Machine-learning estimates, not calculations

ML-predicted HSE06 run on alpha-quartz SiO2 [P3221], As on Si's site next to Zn on Si's site (remark: shallow levels aren't counted) finished: transition level above valence band (+1/0) = 0.86 eV
ML-predicted HSE06 run on monoclinic HfO2 [P21/c], Mo on Hf's site next to S on O's site (remark: shallow levels aren't counted) finished: transition level above valence band (+4/+2) = 1.43 eV
ML-estimated HSE06 run on hexagonal GaN, Cl–P defect pair (Cl(i)–P(N)) finished: binding energy (positive if they attract) (P_N(0) + Cl_i(+1) → P_N–Cl_i(+1)) = 0.35 eV
estimated HSE06 run on 3C-SiC, Zr–Al defect pair (Zr(C)–Al(Si)) finished: binding energy (positive if they attract) (between neutral defects) = 1.96 eV
ML-estimated HSE06 run on alpha-Al2O3, P–Lu defect pair (P(Al)–Lu(Al)) finished: binding energy (positive if they attract) (Lu_Al(0) + P_Al(+2) → Lu_Al–P_Al(+2)) = 0.28 eV
ML-predicted HSE06 run on monoclinic HfZrO4 [#7], Na–As defect pair (Na(i)–As(O)), chemically ordered alloy finished: binding energy (positive if they attract) (As_O(+5) + Na_i(+1) → As_O–Na_i(+6)) = -0.38 eV